Compound; Symmetry; Case; Method; Remark; Result
LiTiHAs2O8; Pc; -; ML-r2SCAN+U; -; magnetic moment per atom 0.00 μ_B/atom
cadmium magnesium telluride (Cd3MgTe4); P-43m; Al on the Mg site, under the most favorable growth conditions for the defect; ML-r2SCAN+rVV10 with HSE06 band edges; further charges may be stable; ΔE_f(q = +1) with the Fermi energy at the VBM -1.1 eV
silver zinc selenide (Ag5ZnSe4); I4/mmm; -; ML-r2SCAN+rVV10; -; reflectivity at 450 nm 31 %
rubidium perrhenate; I41/amd; -; ML-HSE; -; predicted minimum direct band gap 5.9 eV
Cs2Rb2B10O17; C2/c; -; ML-r²SCAN; -; ΔE to next CB 0.7 eV
silver antimonide (Ag5Sb); Cmmm; -; ML-r²SCAN; -; characteristic Debye temperature Θ 186 K
Pd3Au2Mg2; C2/m; -; ML-r²SCAN; -; DOS at the Fermi level (SOC included) 0.32 per eV per atom
Ca-Cu-Bi compound Ca2Cu2Bi; C2/c; -; ML-r²SCAN; -; SOC-corrected cohesive energy 3.1 eV per atom
Zn2GaRh3Au; P-3m1; -; ML-r²SCAN; -; ε_2^inter(3 eV) 11
K3NdAs2S8; C2/c; -; ML-r2SCAN+rVV10; -; phonon free energy F_ph(1000 K) -401 meV/atom
C3H9Al3NO14As3; Cc; -; ML-r2SCAN+rVV10 shifted to the HSE06 gap; -; refractive index at 589 nm 1.6
Al2TeSe2; P21/m; -; ML-r²SCAN; -; E_coh 3.7 eV per atom